Output of a DFT surrogate for real and hypothetical materials (not calculations):

ML-r²SCAN with HSE06 band edges gives the ZnO(0001)/HfSi interface (remark: this method failed a lab check) an n-type SBH of -0.9 eV. ML-r²SCAN with HSE06 band edges gives the Si(110)/NiZn interface (remark: this method failed a lab check) an n-type SBH of 0.5 eV. ML-r²SCAN with HSE06 band edges gives the AlGaSb2(001)/VNi2Ga interface (remark: this method failed a lab check) an n-type SBH of 0.4 eV. ML-r²SCAN with HSE06 band edges predicts that the Si(110)/Zr3In interface (remark: this method failed a lab check) has an n-type SBH of 0.3 eV. ML-r²SCAN with HSE06 band edges predicts that the SiGe(110)/Ag3In interface (remark: this method failed a lab check) has an n-type SBH of 0.8 eV. ML-r²SCAN with HSE06 band edges gives the H-terminated diamond(111)/Pd2Ga interface (remark: this method failed a lab check) an n-type SBH of 4.8 eV. ML-r²SCAN with HSE06 band edges predicts that the F-terminated diamond(111)/YSi interface (remark: this method failed a lab check) has an n-type SBH of 0.5 eV. ML-r²SCAN with HSE06 band edges gives the AlGaAs2(110)/Pd5In3 interface (remark: this method failed a lab check) an n-type SBH of 1.0 eV. ML-r²SCAN with HSE06 band edges gives the InP(110)/ScPd2Ga interface (remark: this method failed a lab check) an n-type SBH of 0.2 eV. ML-r²SCAN with HSE06 band edges gives the AlP(001)/FeGe interface (remark: this method failed a lab check) an n-type SBH of 0.6 eV. ML-r²SCAN with HSE06 band edges predicts that GdSi on H-terminated diamond(001) (remark: this method failed a lab check; 4f levels left out) has an n-type SBH of 3.6 eV. ML-r²SCAN with HSE06 band edges predicts that Y5Si3 on GaAs(001) (remark: this method failed a lab check) has an n-type SBH of 0.3 eV. ML-r²SCAN with HSE06 band edges predicts that the 4H-SiC(000-1)/V3Rh interface (remark: this method failed a lab check) has an n-type SBH of 1.4 eV. ML-r²SCAN with HSE06 band edges predicts that the Si(100)/Pd2Ge interface, with interfacial S (remark: this method failed a lab check) has an n-type SBH of 0.5 eV. ML-r²SCAN with HSE06 band edges gives TiNi2Ga on GaSb(001) (remark: this method failed a lab check) an n-type SBH of 0.3 eV. ML-r²SCAN with HSE06 band edges gives the ZnTe(110)/ReO3 interface (remark: this method failed a lab check) an n-type SBH of 1.8 eV.